Rough figures, taken from calculations and perturbed at random.

In the case of nitrogen substituting for oxygen in rutile GeO2 (remark: N_O(+5) can rearrange into a lower defect; N_O(+5) may not be converged; the host may rearrange around N_O(+4); the host may rearrange around N_O(+5)), the transition level ε(+5/+4) measured from the VBM from approximate HSE06 is about 0.1 eV.
Approximate HSE06 puts the transition level ε(+2/0) measured from the VBM for boron substituting for silicon adjacent to a vacancy on the nitrogen sublattice in beta-Si3N4 (P6_3/m, no. 176) at 1.07 eV.
Using approximate HSE06, we find that the transition level ε(-1/-2) measured from the VBM for nitrogen substituting for oxygen adjacent to a vacancy on the oxygen sublattice in ordered Hf0.5Zr0.5O2 (Pc, no. 7, ordered alloy phase) (remark: a level of N_O–v_O may be missing) is 5.42 eV.
Within approximate r²SCAN, the transition level ε(-1/-2) measured from the VBM for Mg on Ga's site next to Zn on Ga's site in zinc-blende GaP (F-43m) comes to -0.29 eV.
Going by approximate HSE06, the transition level ε(0/-1) measured from the VBM for lithium substituting for gallium adjacent to a lithium interstitial defect in β-Ga2O3 (C2/m, no. 12) should be 1.53 eV.
The approximate r²SCAN transition level ε(+1/0) measured from the VBM for a vacancy on the magnesium sublattice in periclase (MgO) is about -0.11 eV.
For a substitutional zinc impurity adjacent to a substitutional zinc impurity in diamond cubic Si (Fd-3m, no. 227), the transition level ε(0/-1) measured from the VBM at the approximate r²SCAN level of theory is about -0.10 eV.
Approximate PBE0 transition level ε(0/-1) measured from the VBM for gallium substituting for zirconium adjacent to silicon substituting for zirconium in baddeleyite (ZrO2): 1.04 eV.
Method: approximate PBE0; property: transition level ε(0/-1) measured from the VBM; structure: Mg on Hf's site in HfZrO4 (Pc, an ordered alloy) (remark: the host may rearrange around Mg_Hf(0)); value: about 1.42 eV.
Density functional theory with approximate r²SCAN puts the transition level ε(+1/0) measured from the VBM for fluorine substituting for nitrogen adjacent to a vacancy on the gallium sublattice in alpha-GaN at 0.62 eV.
The approximate PBE0 number for the transition level ε(-1/-2) measured from the VBM of Hf on Si's site next to Mg on Si's site in β-Si3N4 (P63/m) is 1.01 eV.
The short answer is that the approximate PBE0 transition level ε(+1/0) measured from the VBM for antisite boron on the nitrogen sublattice adjacent to antisite nitrogen on the boron sublattice in h-BN is 0.9 eV.
Our approximate PBE0 estimate of the transition level ε(+2/+1) measured from the VBM for lanthanum substituting for hafnium adjacent to antisite silicon on the hafnium sublattice in HfSiO4 (I4_1/amd, no. 141) (remark: the host may rearrange around La_Hf–Si_Hf(+1)) is 0.53 eV.
The approximate PBE0 functional places the transition level ε(+2/+1) measured from the VBM for carbon substituting for boron adjacent to oxygen substituting for nitrogen in h-BN (P6_3/mmc, no. 194) at 2.88 eV.
When a vacancy on the indium sublattice in InGaZnO4 (P2/m, no. 10, ordered alloy phase) is treated with approximate HSE06, the transition level ε(-2/-3) measured from the VBM is 1.80 eV.
For the transition level ε(-1/-2) measured from the VBM of aluminum substituting for silicon adjacent to boron substituting for silicon in low quartz (SiO2), approximate r²SCAN yields about 2.80 eV.
